Predictions of a model fitted to DFT for known or invented materials:

compound  space group  case  functional  remark  result
β-In0.5Ga1.5O3/β-Al1.5In0.5O3 on β-Al0.75Ga1.25O3(001)  -  -  an ML model of a dielectric-dependent hybrid + spin-orbit coupling  this method failed a lab check  valence band offset Ev(β-In0.5Ga1.5O3) − Ev(β-Al1.5In0.5O3) 0.40 eV
Mn  I-43m  dilute Cu solute  ML-r2SCAN  -  solution energy E_sol (elemental solute reference) -0.11 eV
Co8Ir3Rh5 (112) surface  P4/mmm  -  ML-r2SCAN  -  work function φ 4.84 eV
N2S3O2  C2/c  interstitial Co  an ML model of the study of a defect (r2SCAN+rVV10, against HSE06's band edges)  further charges may be stable  E_f(defect) at EF = (EV + EC)/2 for the most favorable chemical potentials 2.47 eV
HfMgAu9S12  Cccm  -  ML-r2SCAN+rVV10  -  estimated band-gap energy 0.00 eV
Mg2PN3  P42/mnm  -  ML-HSE06  -  estimated band-gap energy 4.52 eV
Rb3MgTiBr9 (01-11) surface  P3m1  -  ML-r2SCAN  -  γ_surf 0.12 J/m^2
CuGaSe2  I-42d  Cu migration by the interstitial mechanism, charge: 1, path: the easiest  ML-HSE06 on a learned potential's paths  -  barrier height for migration 0.09 eV
amorphous Si19Ga18In14Te49  -  -  ML-r2SCAN+rVV10  a learned potential made the glass  ρ 5.07 g/cm^3
Ba3Cr2O5Br2  I4/mmm  -  ML-HSE06  -  estimated band-gap energy 3.19 eV
Na17O47  P2/m  -  ML-r2SCANh  -  formation energy -0.71 eV atom⁻¹
Cu2CdSiSe2S2  C2  samarium-for-cadmium substitution  ML-HSE06  further charges may be stable; 4f levels left out  (+1/0) level relative to the valence band maximum 1.84 eV